Surrogate-model predictions

{"formula": "diamond", "case": "Y at a site normally held by C immediately neighbouring O at a site normally held by C", "xc": "surrogate HSE06", "pair binding energy at total charge -2 [eV]": 4.12}
{"formula": "α-quartz SiO2", "case": "H interstitial paired with interstitial K", "xc": "surrogate HSE06", "binding energy with the Fermi level at the conduction band's bottom [eV]": -0.38}
{"formula": "4H-SiC", "sg": "P63mc", "case": "one Si atom in place of a host C atom in the first coordination shell of one Au atom in place of a host Si atom", "xc": "estimated HSE06", "complex binding energy for total charge -1 [eV]": 1.42}
{"formula": "wurtzite AlN", "case": "single La atom replacing Al immediately neighbouring the Si-on-Al substitution", "xc": "estimated HSE06", "binding energy (positive if they attract) (Fermi level at the conduction band's bottom) [eV]": 0.63}